Estimates for ideal, clean interfaces

{"formula": "Fm-3m Ag(100) on P-6m2 ZrTe(10-11)", "xc": "ML-r2SCAN+rVV10", "work of separation (WoS) [J m⁻²]": 1.78}
{"formula": "MgCu2(100)/Zr3Te(100) interface", "xc": "ML-r2SCAN+rVV10", "work of separation (WoS) [J m⁻²]": 2.49}
{"formula": "potassium bromide (100)/HfPdSn(110) interface", "xc": "ML-r2SCAN+rVV10", "work of separation (WoS) [J m⁻²]": 0.54}
{"formula": "MgB-terminated magnesium diboride (10−14)/strontium(001) interface", "xc": "ML-r2SCAN+rVV10", "remark": "this method has passed no lab check, and failed one on pairs that react", "interfacial cleavage energy [J m⁻²]": 1.57}
{"formula": "P63/mcm Zr5Ge3(10-10) on P-4m2 AlInP2(001) [zincblende (100)]", "xc": "ML-r2SCAN+rVV10", "remark": "this method failed a lab check: work of separation", "work of separation (WoS) [J m⁻²]": 2.6}
{"formula": "Pnma Cr3C2(001) on P63/mmc TlInS2(0001)", "xc": "ML-r2SCAN+rVV10", "remark": "this method failed a lab check: work of separation", "work of separation (WoS) [J m⁻²]": 0.94}
{"formula": "titanium digermanide (111)/copper gallium oxide (01-12) interface", "xc": "ML-r2SCAN+rVV10", "remark": "this method failed a lab check: work of separation", "work of separation (WoS) [J m⁻²]": 0.72}
{"formula": "hafnium disilicide (001)/gallium selenide (0001) [P6_3/mmc] interface", "xc": "ML-r2SCAN+rVV10", "remark": "this method failed a lab check: work of separation", "work of separation (WoS) [J m⁻²]": 0.36}
{"formula": "Cmcm Nb2B3(010) on Im-3m Mo(100)", "xc": "ML-r2SCAN+rVV10", "work of separation (WoS) [J m⁻²]": 6.88}
{"formula": "molybdenum(110)/Nb3S4(10-10) interface", "xc": "ML-r2SCAN+rVV10", "work of separation (WoS) [J m⁻²]": 2.3}
{"formula": "lead sesquioxide (100)/zinc metavanadate (001) interface", "xc": "ML-r2SCAN+rVV10", "work of separation (WoS) [J m⁻²]": 0.78}
{"formula": "HfW2(111)/thallium antimony telluride (01-12) interface", "xc": "ML-r2SCAN+rVV10", "remark": "this method failed a lab check: work of separation", "work of separation (WoS) [J m⁻²]": 2.95}
{"formula": "niobium tetratelluride (100)/tungsten ditelluride (001) interface", "xc": "ML-r2SCAN+rVV10", "work of separation (WoS) [J m⁻²]": 0.3}
{"formula": "RbDyO2(10-14)/tungsten disulfide (0001) interface", "xc": "ML-r2SCAN+rVV10", "work of separation (WoS) [J m⁻²]": 0.42}
{"formula": "body-centered cubic tungsten(110)/manganese(II) fluoride (100) interface", "xc": "ML-r2SCAN+rVV10", "remark": "this method failed a lab check: work of separation", "work of separation (WoS) [J m⁻²]": 1.54}
{"formula": "F-43m BeTe(110) on Pna21 CdP2(100)", "xc": "ML-r2SCAN+rVV10", "work of separation (WoS) [J m⁻²]": 0.69}